Machine-learning estimates, not calculations

## diamond-cubic germanium, Bi-vacancy complex
ML-estimated HSE06 results
remark: shallow levels aren't counted
transition level ε(1-/2-) measured from the VBM: 0.42 eV

## carbon (C) (#227), substitutional Au impurity adjacent to Co in an interstitial position
ML-HSE06 results
remark: shallow levels aren't counted
transition level ε(1-/2-) measured from the VBM: 4.09 eV

## zinc blende indium monophosphide (#216), Se-for-P substitution adjacent to Mn in an interstitial position
ML-estimated HSE06 results
pair binding energy for Se_P^{1+} + Mn_i^{1+} -> (Se_P–Mn_i)^{2+} (energy released on pairing): -0.3 eV

## gallium mononitride (GaN) (#186), interstitial Zr diffusion, wurtzite, doubly positive
estimated r2SCAN results
migration barrier: 1.62 eV

## wurtzite aluminium nitride, Fe-for-Al substitution adjacent to a W-for-Al substitution
ML-predicted HSE06 results
pair binding energy for Fe_Al^{1-} + W_Al^{1-} -> (Fe_Al–W_Al)^{2-} (energy released on pairing): 0.11 eV

## gallium(III) antimonide (GaSb) (#216), Zr–vacancy pair moving on the Ga sublattice, zinc-blende, net charge 0
estimated r2SCAN results
migration barrier: 1.8 eV

## scandium sesquioxide (Sc2O3) (#206), interstitial S diffusion, bixbyite, doubly positive
ML-HSE06 results
migration barrier: 1.94 eV

## ZB gallium monoarsenide, Be-for-Ga substitution adjacent to a Na-for-Ga substitution
ML-HSE06 results
pair binding energy for Be_Ga^{1-} + Na_Ga^{2-} -> (Be_Ga–Na_Ga)^{3-} (energy released on pairing): -0.48 eV

## low quartz (silicon(IV) oxide), B-for-Si substitution adjacent to a Si vacancy defect
ML-HSE06 results
pair binding energy for neutral defects (energy released on pairing): 1.58 eV

## hexagonal lanthanum sesquioxide, N in an interstitial position adjacent to vanadium in an interstitial position
ML-estimated HSE06 results
pair binding energy for N_i^{1-} + vanadium_i^{1+} -> (N_i–vanadium_i)^{0} (energy released on pairing): 0.94 eV

## alpha-Al2O3 (R-3c), Ge on Al's site next to interstitial C
estimated HSE06 results
remark: shallow levels aren't counted
transition level ε(5+/3+) measured from the VBM: 1.36 eV

## hafnium(IV) oxide (HfO2) (#29), interstitial Lu diffusion, polar orthorhombic, triply positive
surrogate r2SCAN results
migration barrier: 2.4 eV

## indium gallium zinc oxide (InGaZnO4) (#10), Mn-for-Zn substitution adjacent to Cr in an interstitial position, ordered mixed crystal
ML-HSE06 results
remark: shallow levels aren't counted
transition level ε(4+/3+) measured from the VBM: 0.07 eV

## wurtzite ZnO (P63mc), Ag on Zn's site next to interstitial Mn
estimated HSE06 results
pair binding energy for Ag_Zn^{0} + Mn_i^{2+} -> (Ag_Zn–Mn_i)^{2+} (energy released on pairing): 1.67 eV

## ordered Hf0.5Zr0.5O2 (#7), Zr-on-O antisite adjacent to the O self-interstitial, ordered mixed crystal
ML-HSE06 results
remark: shallow levels aren't counted
transition level ε(6+/4+) measured from the VBM: 1.15 eV

## diamond cubic elemental silicon (#227), substitutional Pd impurity adjacent to Fe in an interstitial position
ML-predicted HSE06 results
pair binding energy for Pd_Si^{0} + Fe_i^{0} -> (Pd_Si–Fe_i)^{0} (energy released on pairing): 0.98 eV